At the ML-r2SCAN meta-GGA level, the MoSi2/F-terminated diamond(111) interface shows an energy per unit interface area of -3.36 J m⁻².
At the ML-r2SCAN meta-GGA level, the Pd5In3/BeTe(001) interface shows an energy per unit interface area of 0.82 J m⁻².
According to ML-r2SCAN meta-GGA, the YSn3/6H-SiC(0001) interface has an energy per unit interface area of 1.21 J m⁻².
According to ML-r2SCAN meta-GGA, the YRh2/Ge(111) interface has an energy per unit interface area of -0.10 J m⁻².
At the ML-r2SCAN meta-GGA level, the PdSb/GaSb(110) interface shows an energy per unit interface area of 0.53 J m⁻².
At the ML-r2SCAN meta-GGA level, the PtTe2/3C-SiC(110) interface shows an energy per unit interface area of 1.90 J m⁻².
According to ML-r2SCAN meta-GGA, the BeCu/Ge(001) interface has an energy per unit interface area of 1.27 J m⁻².
According to ML-r2SCAN meta-GGA, Pt2Ge on ZnO(10-10) has an energy per unit interface area of 0.97 J m⁻².
At the ML-r2SCAN meta-GGA level, the InBi/AlN(0001) interface shows an energy per unit interface area of 1.94 J m⁻².
According to ML-r2SCAN meta-GGA, Rh2Sn on β-Ga2O3(010) has an energy per unit interface area of 1.68 J m⁻².
According to ML-r2SCAN meta-GGA, the YRh5/InGaAs2(110) interface has an energy per unit interface area of -0.69 J m⁻².
At the ML-r2SCAN meta-GGA level, the CuGa2/In2AsP(001) interface shows an energy per unit interface area of 0.59 J m⁻².
According to ML-r2SCAN meta-GGA, ErSb on AlN(10-10) has an energy per unit interface area of 1.77 J m⁻².
At the ML-r2SCAN meta-GGA level, ZrOs on c-BN(110) shows an energy per unit interface area of 3.14 J m⁻².
At the ML-r2SCAN meta-GGA level, the ZrIr2/BP(110) interface shows an energy per unit interface area of 1.40 J m⁻².
According to ML-r2SCAN meta-GGA, the ZrRu/InGaP2(001) interface has an energy per unit interface area of 0.20 J m⁻².
According to ML-r2SCAN meta-GGA, AuSn on ZnO(000-1) has an energy per unit interface area of 0.91 J m⁻².
At the ML-r2SCAN meta-GGA level, ScPd3 on AlN(0001) shows an energy per unit interface area of 1.71 J m⁻².
According to ML-r2SCAN meta-GGA, LaIr5 on diamond(110) has an energy per unit interface area of 3.72 J m⁻².
At the ML-r2SCAN meta-GGA level, the ScCu/β-Ga2O3(-201) interface shows an energy per unit interface area of -5.06 J m⁻².
At the ML-r2SCAN meta-GGA level, the CoSi2/AlGaN2(0001) interface shows an energy per unit interface area of 1.45 J m⁻².
At the ML-r2SCAN meta-GGA level, Be on diamond(001) shows an energy per unit interface area of 3.63 J m⁻².
At the ML-r2SCAN meta-GGA level, the VNi2Ga/Ge(001) interface shows an energy per unit interface area of 0.63 J m⁻².
According to ML-r2SCAN meta-GGA, the Rh2Ge/Si(001) interface has an energy per unit interface area of -0.55 J m⁻².